Machine-learning estimates, not calculations

A fluorine atom occupying a selenium lattice site adjacent to a hydrogen interstitial defect in 2H-tungsten(IV) selenide was studied in ML-HSE06 (remark: shallow levels aren't counted), where its transition level above valence band (+1/0) equals 0.54 eV.
An iodine atom occupying a sulfur lattice site adjacent to a beryllium interstitial defect in tungstenite (tungsten(IV) sulfide) in P6$_{3}$/mmc was studied in ML-predicted HSE06, where its binding energy (positive if they attract) (between neutral defects) equals 0.1 eV.